Estimated by a model fitted to DFT

[ML-estimated HSE] HfSiO4 (I41/amd), Mn migration by the interstitial mechanism, zircon-type, charge +3: migration barrier = 0.68 eV
[ML-estimated HSE] 4H-SiC, Al_{Si}-La_{C} complex: binding energy (positive if they attract) (Al_Si(-1) + La_C(-1) → Al_Si–La_C(-2)) = -0.55 eV